a-Hf₀.₆₈Ga₀.₃₂O₀.₇₅₄N₀.₇₂₄ by ML-r2SCAN+rVV10 (remark: a learned potential made the glass) => density (d) 8.8 g/cm³
amorphous Ag16Se70Te14 by ML-r2SCAN+rVV10 (remark: a learned potential made the glass) => density (d) 5.4 g/cm³
amorphous 65.5SiO₂·10.5Al₂O₃·17.5ZrO₂·6.4Y₂O₃ by ML-r2SCAN+rVV10 (remark: a learned potential made the glass) => density (d) 3.2 g/cm³
a-Si₀.₄₇Hf₀.₄B₀.₁₃O₀.₇₀₁N₀.₈₂₃ by ML-r2SCAN+rVV10 (remark: a learned potential made the glass) => density (d) 5.8 g/cm³